Machine-learning estimates, not calculations

At the ML-estimated HSE06 level, the S_O–Si_i complex in alpha-quartz silicon dioxide (space group P3_221, #154) (remark: shallow levels aren't counted) shows an E(2+/0) - E_VBM of 4.36 eV.